Output of a DFT surrogate for possibly hypothetical materials (not first-principles results)

Ga2Te3 [C2/m]; ML-r2SCAN+rVV10; Poisson's ratio (μ): 0.244
La2ZnAl7 [P-4m2]; ML-r2SCAN meta-GGA; Poisson's ratio (μ): 0.291
CaAs2O6 [C2/c]; ML-r2SCAN meta-GGA; Poisson's ratio (μ): 0.296
Zr6Al3NiPd8Pt2 [P4/nmm]; ML-r2SCAN meta-GGA; Poisson's ratio (μ): 0.350
BaAuAs [P-6m2]; ML-r2SCAN+rVV10; Poisson's ratio (μ): 0.262
Pb2Fe3Si [P63/mmc]; ML-r2SCAN meta-GGA; Poisson's ratio (μ): 0.316
Y3Ru2V [P4/mmm]; ML-r2SCAN meta-GGA; Poisson's ratio (μ): 0.296
Sc4Al3Ga [P4/mmm]; ML-r2SCAN meta-GGA; Poisson's ratio (μ): 0.280
Sc2Mn2Ga2MoC3 [Amm2]; ML-r2SCAN meta-GGA; Poisson's ratio (μ): 0.218
V6Fe6CuPd3 [C2/m]; ML-r2SCAN meta-GGA; Poisson's ratio (μ): 0.306
Ca5Ge8As12 [P21/c]; ML-r2SCAN meta-GGA; Poisson's ratio (μ): 0.234
Cu2SnPS4F [P2]; ML-r2SCAN+rVV10; Poisson's ratio (μ): 0.289
MgRuIrB2 [I-4m2]; ML-r2SCAN meta-GGA; Poisson's ratio (μ): 0.309
Ba2MgRu2 [C2/c]; ML-r2SCAN meta-GGA; Poisson's ratio (μ): 0.318
NaZn2Ga4(CO3)4(OH)8Cl [P4/nmm]; ML-r2SCAN+rVV10; Poisson's ratio (μ): 0.309
LaYGa30Pt7Au21 [P4/mmm]; ML-r2SCAN meta-GGA; Poisson's ratio (μ): 0.403
La3RuGa3Sn2 [P-62m]; ML-r2SCAN meta-GGA; Poisson's ratio (μ): 0.281
PtGeO4 [Cmmm]; ML-r2SCAN meta-GGA; Poisson's ratio (μ): 0.309
YNi2In3 [P6/mmm]; ML-r2SCAN meta-GGA; Poisson's ratio (μ): 0.291
Zr2TiC3 [P-3m1]; ML-r2SCAN meta-GGA; Poisson's ratio (μ): 0.205
Tl2SnP2S6 [P-3]; ML-r2SCAN+rVV10; Poisson's ratio (μ): 0.275
MoNCl3 [P-1]; ML-r2SCAN+rVV10; Poisson's ratio (μ): 0.283
CaMg4Re2B4As2Ir13 [P4/mbm]; ML-r2SCAN meta-GGA; Poisson's ratio (μ): 0.298
Sc10Hg3Te3 [P-62m]; ML-r2SCAN meta-GGA; Poisson's ratio (μ): 0.254